# A fitted model's guesses for known or invented materials

Within ML-RPBE, a (11-21)-oriented surface of holmium rhodium germanide HoRhGe (P-62m) is found to have a DFT-RPBE adsorption energy E_ads of H of -0.6 eV.